# A fitted model's guesses for real and hypothetical materials

Within ML-r2SCAN+rVV10, a-Si27.7La5.9Ca1O65.3 (remark: a learned potential made the glass) is found to have a Young's modulus of 65 GPa.

The (001) face of NbCl4 in I4/mmm, #139 was studied in ML-DFT (r2SCAN), where its ionization energy equals 6.5 eV.